Values estimated by a neural network for real and hypothetical materials (not simulated directly)

At the ML-r²SCAN level, Ni$_{2}$CoIn$_{3}$ (P6$_{3}$/mmc) shows a reflectance (633 nm) of 52.3 %.
At the ML-r²SCAN level, SrNiAg$_{9}$PdAu$_{4}$ (P$\bar{3}$) shows a reflectance (633 nm) of 70.1 %.
At the ML-r²SCAN level, Tb7DyLu7ScGe8 (I4/mmm) shows a reflectance (633 nm) of 49.9 %.
According to ML-r²SCAN, Hf2NbNi (P4/mmm) has a reflectance (633 nm) of 65.0 %.
At the ML-r²SCAN level, NiGeSb (Pmn2$_{1}$) shows a reflectance (633 nm) of 58.8 %.
At the ML-r²SCAN level, PdCu$_{4}$Ga (I4$_{1}$/amd) shows a reflectance (633 nm) of 73.5 %.
According to ML-r²SCAN, RhPtGa$_{2}$ (P4/mmm) has a reflectance (633 nm) of 50.5 %.
At the ML-r²SCAN level, Fe$_{11}$Si$_{6}$ (C222) shows a reflectance (633 nm) of 53.1 %.
At the ML-r²SCAN level, SrMnAs$_{2}$ (P4/nmm) shows a reflectance (633 nm) of 35.5 %.
According to ML-r²SCAN, RhTaZnAl (P4mm) has a reflectance (633 nm) of 53.3 %.
According to ML-r²SCAN, Mn$_{2}$AlTe$_{7}$Au$_{4}$ (C2/m) has a reflectance (633 nm) of 39.5 %.
At the ML-r²SCAN level, Sc2B3C (P-3c1) shows a reflectance (633 nm) of 38.7 %.
At the ML-r²SCAN level, LaZnGa$_{4}$ (P6/mmm) shows a reflectance (633 nm) of 71.2 %.
At the ML-r²SCAN level, Zn5Sn2In12 (Immm) shows a reflectance (633 nm) of 86.8 %.
At the ML-r²SCAN level, Ru$_{5}$Si$_{4}$ (Pnma) shows a reflectance (633 nm) of 50.7 %.
According to ML-r²SCAN, LaTiZn (P$\bar{6}$2m) has a reflectance (633 nm) of 62.2 %.
At the ML-r²SCAN level, BaCoZn$_{2}$Pt (P4/mmm) shows a reflectance (633 nm) of 48.1 %.
According to ML-r²SCAN, Zr$_{2}$NiCu (Pmn2$_{1}$) has a reflectance (633 nm) of 56.3 %.
According to ML-r²SCAN, Hg2Ge6Mo9Pd (P4/mmm) has a reflectance (633 nm) of 55.2 %.
According to ML-r²SCAN, Ni3DyP (#107) has a reflectance (633 nm) of 58.2 %.
At the ML-r²SCAN level, La6Si6Bi2Pt5 (Immm) shows a reflectance (633 nm) of 46.7 %.
At the ML-r²SCAN level, Mg4Zn6In3Cu3 (P4mm) shows a reflectance (633 nm) of 77.9 %.
According to ML-r²SCAN, RuBeGe (P4/nmm) has a reflectance (633 nm) of 48.2 %.
At the ML-r²SCAN level, BaIrPt$_{2}$Sn (P4/mmm) shows a reflectance (633 nm) of 50.5 %.